These calculated values have been blurred a little, so none is exact

## BeO (P63mc), interstitial As [-1], wurtzite
approximate r2SCAN results
hopping barrier for long-range diffusion (in all three dimensions): 1.3 eV

## Si2N2O (Cmc21), Co(i)(0), orthorhombic, unpaired electrons: 1
approximate r2SCAN results
activation energy for migration (along [0 0 1]): 0.78 eV

## zinc-blende BAs, -2 state of Zr_B with a neighbouring V_B
approximate HSE06 results
migration energy (in all three dimensions): 3 eV

## wurtzite ZnO, Ge atom at an interstitial site carrying total charge +2
approximate r2SCAN results
remark: In r2SCAN a form with the displaced host atom further from the guest, or the host further rearranged, lies up to 0.3 eV below the lowest compact form
long-range migration barrier (within the (0 0 1) plane): 0.27 eV

## C, As_C with a neighbouring V_C in the -1 charge state, diamond-cubic
approximate r2SCAN results
remark: r2SCAN's barrier changed by -0.77 eV from the smaller supercell to the larger, so it may not be converged in the cell's size
migration barrier (in all three dimensions): 8.41 eV

## Au (Fm-3m), Ni migration by the vacancy mechanism, fcc, on Au's site, paired with a vacancy of Au
approximate r2SCAN results
remark: 2 of the search's elastic bands or relaxations gave no result, which could hide a lower path
energy barrier for diffusion (excluding formation) (in all three dimensions): 1.05 eV

## Ni (Fm-3m), Ru migration by the vacancy mechanism, fcc, on Ni's site, paired with a vacancy of Ni
approximate r2SCAN results
migration barrier (in all three dimensions): 1.5 eV

## TiO2 (I41/amd), Zr migration by the interstitial mechanism, anatase, charge +4
approximate r2SCAN results
rate-limiting migration barrier (in all three dimensions): 2.3 eV